Machine-learning estimates for possibly hypothetical materials (not calculations).

compound, symmetry, case, functional, remark, result
Pt3Sn (111) on top of NaTaO3 (120), -, -, ML-r²SCAN+rVV10 with HSE06 band edges, -, electron barrier 0.64 eV
P63/mcm Zr5Al3C(10-10) on C2221 BaNb2O6(001), -, -, ML-r²SCAN+rVV10 with HSE06 band edges, this method failed a lab check, electron barrier 0.31 eV
tetragonal Na2ZnSnTe4, I-42m, -, ML-r²SCAN+rVV10, -, shear modulus 10.3 GPa
monoclinic Cs2MnB9Sb3Se20, Cm, "Si atom occupying a B lattice site (Si_{B}), growth conditions giving the lowest defect formation energy", ML-r²SCAN+rVV10 with HSE06 band edges, further charges may be stable, formation energy with Fermi level in mid gap 1.28 eV